Machine-learning estimates for known or invented materials

We ran an ML model of a dielectric-dependent hybrid+SOC on the β-Al0.75Ga1.25O3–β-Al1.25In0.5Ga0.25O3 heterointerface on a (001) β-Al0.25Ga1.75O3 substrate (remark: this method failed a lab check) and found that its valence band step from the second layer to the first layer is 0.00 eV.
When the LaAl0.75In0.25O3–strontium stannate heterointerface on a (001) LaAl0.25Sc0.75O3 substrate is calculated with an ML model of a dielectric-dependent hybrid+SOC (remark: this method failed a lab check), the valence band step from the second layer to the first layer is 0.67 eV.
When the K0.5Ag0.5TaO3–Sr0.5Pb0.5TiO3 heterointerface on a (001) BaHf0.75Ti0.25O3 substrate is calculated with an ML model of a dielectric-dependent hybrid+SOC (remark: this method failed a lab check), the valence band step from the second layer to the first layer is -0.61 eV.
When the BiGaO3–Sr0.5Ca0.5Sn0.25Ti0.75O3 heterointerface on a (001) SrTiO3 substrate is calculated with an ML model of a dielectric-dependent hybrid+SOC (remark: this method failed a lab check), the valence band step from the second layer to the first layer is 1.07 eV.
When the LaLu0.75Y0.25O3–LaAl0.5Ga0.5O3 heterointerface on a (001) LaGa0.25Sc0.75O3 substrate is calculated with an ML model of a dielectric-dependent hybrid+SOC (remark: this method failed a lab check), the valence band step from the second layer to the first layer is 0.30 eV.
When the lanthanum scandate–SrZr0.25Sn0.75O3 heterointerface on a (001) BaZrO3 substrate is calculated with an ML model of a dielectric-dependent hybrid+SOC (remark: this method failed a lab check), the valence band step from the second layer to the first layer is 0.52 eV.
When the KTa0.5Sb0.5O3–lanthanum gallate heterointerface on a (001) NdScO3 substrate is calculated with an ML model of a dielectric-dependent hybrid+SOC (remark: this method failed a lab check), the valence band step from the second layer to the first layer is -0.36 eV.
We ran an ML model of a dielectric-dependent hybrid+SOC on the lanthanum scandate–CaZr0.75Hf0.25O3 heterointerface on a (001) SrZrO3 substrate (remark: this method failed a lab check) and found that its valence band step from the second layer to the first layer is 0.47 eV.
We ran an ML model of a dielectric-dependent hybrid+SOC on the strontium germanate–Ba0.5Sr0.5TiO3 heterointerface on a (001) BaHf0.75Sn0.25O3 substrate (remark: this method failed a lab check) and found that its valence band step from the second layer to the first layer is 0.00 eV.
When the Ca0.5Pb0.5HfO3–calcium hafnate heterointerface on a (001) La0.5Bi0.5In0.5Y0.5O3 substrate is calculated with an ML model of a dielectric-dependent hybrid+SOC (remark: this method failed a lab check), the valence band step from the second layer to the first layer is 1.25 eV.
When the Sr0.5Ca0.5Hf0.5Sn0.5O3–LaGa0.25Sc0.75O3 heterointerface on a (001) NdScO3 substrate is calculated with an ML model of a dielectric-dependent hybrid+SOC (remark: this method failed a lab check), the valence band step from the second layer to the first layer is -0.73 eV.
We ran an ML model of a dielectric-dependent hybrid+SOC on the barium titanate–BaHf0.25Ge0.75O3 heterointerface on a (001) BaTiO3 substrate (remark: this method failed a lab check) and found that its valence band step from the second layer to the first layer is 0.35 eV.
When β-AlIn0.25Ga0.75O3/β-Al1.25In0.5Ga0.25O3 on β-Ga2O3(001) is calculated with an ML model of a dielectric-dependent hybrid+SOC (remark: this method failed a lab check), the valence band step from the second layer to the first layer is -0.04 eV.
When the lead hafnate–LaSc0.5Lu0.5O3 heterointerface on a (001) Ba0.5Pb0.5Sn0.5Ti0.5O3 substrate is calculated with an ML model of a dielectric-dependent hybrid+SOC (remark: this method failed a lab check), the valence band step from the second layer to the first layer is 0.40 eV.
We ran an ML model of a dielectric-dependent hybrid+SOC on β-In0.5Ga1.5O3/β-Al0.25In0.25Ga1.5O3 on β-Al0.5Ga1.5O3(010) (remark: this method failed a lab check) and found that its valence band step from the second layer to the first layer is 0.05 eV.
When the β-Al1.25In0.25Ga0.5O3–β-Al0.5Ga1.5O3 heterointerface on a (001) β-Ga2O3 substrate is calculated with an ML model of a dielectric-dependent hybrid+SOC (remark: this method failed a lab check), the valence band step from the second layer to the first layer is -0.24 eV.